Every entry in this file is a machine-learned estimate of what the listed functional would return, not a calculated or measured result. Some random noise has been added.

Surrogate HSE06 pairing energy (isolated defects minus complex) for neutral defects for the Y$_{Ge}$–Zr$_{i}$ center in α-germanium: 2.3 eV.
Applied to the Cl interstitial held at a vacancy whose nearest neighbours include one Al in α-Ge, surrogate HSE06 gives the attachment energy (one extra neutral interstitial joining a neutral cluster, positive if bound) as 3.0 eV.
For the binding energy Eb (isolated defects minus complex) for neutral pair from neutral constituents of the cadmium-manganese pair (Cd_Si–Mn_i) in diamond cubic Si (Fd-3m, no. 227), surrogate HSE06 yields 2.22 eV.
Density functional theory with surrogate HSE06 puts the E_b (isolated defects minus complex) for neutral pair from neutral constituents for a copper–antimony defect pair (Cu_Ge–Sb_Ge) in zinc-blende GeSi (F-43m, an ordered alloy) at about 1.6 eV.
The surrogate HSE06 functional places the pairing energy (positive = bound) for neutral pair from neutral constituents for the Na_Si–Nb_i center in zincblende SiGe (an ordered alloy) at 2.6 eV.
Question: For a Li–Nb defect pair (Li_{i}–Nb_{Si}) in diamond cubic Si, what is the Eb (neutral defects, positive = bound) in surrogate HSE06? Answer: 0.66 eV.
Note on an interstitial Au atom held at a vacancy with two Zn on neighbouring lattice sites in diamond-cubic germanium (Fd-3m): sequential binding energy (energy with which the preformed neutral cluster holds one further neutral interstitial) with surrogate HSE06 is 4.3 eV.
The surrogate HSE06 prediction for the incremental binding energy (separate cluster and interstitial minus the combined complex, all neutral) of a vacant site bordered by two Mg in substitutional positions in diamond-cubic germanium with one Co atom in an interstitial position attached is 2.0 eV.
The surrogate HSE06 result for the pairing energy (neutral pair from neutral constituents, isolated defects minus complex) of a substitutional carbon dopant next to the sulfur interstitial (C_Ge–Sᵢ) in Ge is about 0.8 eV.
The sequential binding energy (energy with which the preformed neutral cluster holds one further neutral interstitial) obtained with surrogate HSE06 for one Ru atom in an interstitial position attached to the vacancy-centred S4V cluster in diamond cubic Si (Fd-3m, No. 227) is 1.3 eV.
If surrogate HSE06 is used for a monovacancy with two In and one Sn substituted in its first shell in Ge (germanium), the resulting total complex binding energy (summed formation energies of the neutral constituents minus that of the neutral cluster) is about 2.43 eV.
Here the overall cluster binding energy (all species neutral, positive when more stable than the fully separated parts) for a vacancy with one As and two Mg on neighbouring lattice sites in diamond cubic silicon (Fd$\bar{3}$m, no. 227) is given by surrogate HSE06 as about 5.6 eV.
Checked the surrogate HSE06 binding energy (positive if they attract) (between neutral defects) for a F–H defect pair (F_Ge–H_i) in zinc-blende SiGe (atomically ordered alloy) and got 2.22 eV.
For the pair binding energy (neutral defects, positive = bound) for the $\mathrm{Pd_{i}}$–$\mathrm{Mg_{Si}}$ complex in diamond cubic Si, the surrogate HSE06 value is 2.08 eV.
For the stepwise interstitial binding energy of N at an interstitial site bound to a vacancy decorated with four In on adjacent substitutional sites in Ge (remark: all defects neutral), surrogate HSE06 yields 3.7 eV.
Method: surrogate HSE06; property: pair binding energy (neutral pair from neutral constituents, energy cost of separating the pair); structure: the arsenic–ruthenium complex (As_Ge–Ru_Ge) in zinc-blende SiGe (chemically ordered alloy); value: about 0.8 eV.
The binding energy of the complex (neutral pair from neutral constituents, energy cost of separating the pair) obtained with surrogate HSE06 for a Zr-for-Ge substitution next to a Cu-for-Si substitution in zinc-blende Si₀.₅Ge₀.₅ (ordered arrangement of the alloy atoms) is 1.43 eV.
With exchange and correlation described by surrogate HSE06, the Eb for neutral pair from neutral constituents (positive = bound) for Co_Si–Fe_Si in diamond cubic silicon (Fd-3m, #227) is 1.0 eV.
